According to ML-r2SCAN+rVV10, Ba2AgMg3As4 (space group P-4m2) has a largest principal value of ωp of 3.75 eV. At the ML-r2SCAN meta-GGA level, Sc5C4Ag (space group P4/mmm) shows a largest principal value of ωp of 3.35 eV. At the ML-r2SCAN meta-GGA level, Fe3Co2Ni3 (space group Immm) shows a largest principal value of ωp of 6.70 eV. At the ML-r2SCAN meta-GGA level, Pt3Pd12Si (space group P4/mmm) shows a largest principal value of ωp of 4.34 eV. According to ML-r2SCAN meta-GGA, Ti5Al2VGaCo3 (space group P-42m) has a largest principal value of ωp of 2.07 eV. According to ML-r2SCAN+rVV10, Ti6Sb5Te12S2 (space group R-3m) has a largest principal value of ωp of 2.15 eV. At the ML-r2SCAN meta-GGA level, Ca8Al8GaGe7Ir16 (space group P2_1/m) shows a largest principal value of ωp of 3.80 eV. According to ML-r2SCAN+rVV10, Ga6Ni4IrPd3 (space group P-31m) has a largest principal value of ωp of 5.54 eV.